Values estimated by a neural network for possibly hypothetical materials (not simulated directly):

ML-r²SCAN+rVV10 gives a Ga(010)/LaPO₄(001) (monazite structure) stack (remark: this method failed a lab check) a reversible work per unit area to separate the interface into two free surfaces of 0.6 J m⁻².
ML-r²SCAN+rVV10 gives glassy Si₁₉.₉B₁₀.₃Al₉.₅O₄₁.₆N₁₈.₇ (remark: a learned potential made the glass) a ΔEf of -2.3 eV per atom.
ML-DFT (LDA) gives a (110)-oriented Rb₃Si₅ surface (Cmcm) a γ_surf of 0.3 J m⁻².
ML-HSE06 with spin–orbit coupling predicts that the junction between Si₀.₂₈₁₂₅Ge₀.₇₁₈₇₅ and Si₀.₇₁₈₇₅Ge₀.₂₈₁₂₅ (substrate: Ge₀.₈₇₅Sn₀.₁₂₅(001)) (remark: this method failed a lab check) has an Ev(Si₀.₂₈₁₂₅Ge₀.₇₁₈₇₅) - Ev(Si₀.₇₁₈₇₅Ge₀.₂₈₁₂₅) of 0.2 eV.
an ML model of the study of a defect (r²SCAN, against HSE06's band edges) gives Hᵢ in Al₁₈N₁₅Cl₂O₃F (P1) (remark: further charges may be stable) a defect formation energy for a midgap Fermi level, minimized over the allowed atomic chemical potentials of 0.7 eV.
ML-r²SCAN+rVV10 with HSE06 band edges gives hexagonal CdS(11-20)/rhombohedral InSe(0001), coincidence cell 2 an Ev(CdS) - Ev(InSe) of -0.7 eV.
an ML model of a dielectric-dependent hybrid with spin–orbit coupling predicts that the junction between Ba₀.₅Ca₀.₅SnO₃ and SrTiO₃ (substrate: BaZr₀.₇₅Hf₀.₂₅O₃(001)) (remark: this method failed a lab check) has an Ev(Ba₀.₅Ca₀.₅SnO₃) - Ev(SrTiO₃) of -0.9 eV.
ML-r²SCAN with HSE06 band edges predicts that interstitial N in HfTiO4 (I41/a) (in the growth that favours it most) (remark: further charges may be stable) has a formation energy ΔEf with the Fermi level at the center of the bandgap of 5.5 eV.
ML-DFT (r2SCAN) predicts that a dilute Bi solute in Cr (Im-3m) has a solution energy relative to the elemental solute of 3.0 eV.
ML-DFT (r2SCAN) gives CdThTeO6 (P-31c) a predicted band gap of 3.3 eV.
ML-r²SCAN+rVV10 gives a film of NbIr₃(111) on TiN(100) (remark: this method failed a lab check) a work per unit area to separate the interface into two free surfaces of 2.7 J m⁻².
ML-r²SCAN with HSE06 band edges gives NiP3 on diamond(001) (remark: this method failed a lab check) an electron injection barrier of 4.1 eV.
ML-DFT (r2SCAN) predicts that TePd (P4/mmm) has an orientation-averaged linear expansion coefficient α(300 K) of 14 10⁻⁶/K.
ML-DFT (r2SCAN) gives a dilute Zn solute in fcc rhodium a solution energy relative to the elemental solute of -0.6 eV.
ML-r²SCAN+rVV10 gives K₃USn₂Se₆ (C2/m) (remark: without LO-TO splitting) a maximum zone-center phonon frequency (no LO-TO splitting) of 207 cm-1.
ML-r²SCAN with HSE06 band edges predicts that Zr on Dy's site in Dy2ZnS4 (Pnma) (remark: further charges may be stable; 4f levels left out) has a (0/+) CTL above the VBM of 2.4 eV.